Learned estimates of DFT results for materials that may not exist

Calculations on a H interstitial in Ge2P2Se6 in P21/c with an ML model of the study of a defect (r2SCAN+rVV10, against HSE06's band edges) (remark: further charges may be stable) yield a formation energy of the defect with the Fermi level at mid-gap, under growth conditions that favour it of 1.3 eV.